compound; space group; functional; remark; result
Gd₂CaF₈; No. 139; ML-r2SCAN shifted to the HSE06 gap; -; efficiency of an ideal solar cell 0.5 μm thick by direct absorption 0.0 %
BaAgTeF; P4/nmm; ML-r²SCAN; -; distance to the next valence band 0.000 eV
WFe₅Sr₉O₂₁; No. 12; ML-r2SCAN+U; probably metallic, and in good metals electrons carry most of the heat; minimum lattice thermal conductivity 1.43 W/(m K)
Au₆Pt₇Pd₄Sn₅; No. 15; ML-r²SCAN; -; highest plasma frequency 4.35 eV